Surrogate-model predictions

monoclinic HfO2 (P21/c), S on O's site next to interstitial Ni
functional: surrogate HSE06
binding energy for S_O(+2) + Ni_i(+2) → S_O–Ni_i(+4): -0.3 eV